Machine-learning estimates, not calculations

1. Pnnm CrB4(001)/Fm-3m LaTe(100) stack: estimated r2SCAN+rVV10 interface separation energy 1.9 J/m2
2. P6/mmm LaCu2(10-11)/P6_3/mmc PdTe(0001) stack: estimated r2SCAN+rVV10 interface separation energy 2.38 J/m2